Estimates from a network trained on simulations

Task: estimate the ML-r²SCAN+rVV10 result for a-Ta₂O₅-HfO₂-Y₂O₃ (36.1 mol% HfO₂ and 18 mol% Y₂O₃, balance Ta₂O₅) (remark: a learned potential made the glass).
Answer: ρ 7.8 g/cm^3

Q: What does ML-r²SCAN+rVV10 give for a-SiO₂-ZrO₂-B₂O₃ (29.9 mol% ZrO₂ and 3.1 mol% B₂O₃, balance SiO₂) (remark: a learned potential made the glass)?
A: The ρ is 3.0 g/cm^3.

Task: estimate the ML-r²SCAN+rVV10 result for a-SnO₂-TiO₂-In₂O₃-ZrO₂ (21.4 mol% TiO₂, 7 mol% In₂O₃ and 3.2 mol% ZrO₂, balance SnO₂) (remark: a learned potential made the glass).
Answer: ρ 6.1 g/cm^3

Q: What does ML-r²SCAN+rVV10 give for a-TiO₂-HfO₂-La₂O₃ (38.2 mol% HfO₂ and 15.6 mol% La₂O₃, balance TiO₂) (remark: a learned potential made the glass)?
A: The ρ is 6.5 g/cm^3.